Estimates from a network trained on simulations (not first-principles results).

[ML-r2SCAN] tetragonal Ba₄Ca₆Ta₅Ga₁₅Ir₂₀ in P4̄m2, tetragonal: resistivity × MFP along the best axis = 25 ×10⁻¹⁶ Ω m²
[ML-r2SCAN] tetragonal intermetallic ZrPd₄Zn₂Sn in P4/mmm, tetragonal: density of states at the Fermi level = 0.42 per eV per atom
[ML-r2SCAN] Y2HfO5 in C2/c, (11-3) surface, from the bulk band edges: electron affinity χ = 1.7 eV
[ML-r2SCAN+rVV10] rhombohedral Ac₈P₃Te₄As in R3̄m, rhombohedral: Im(ε) at 633 nm = 1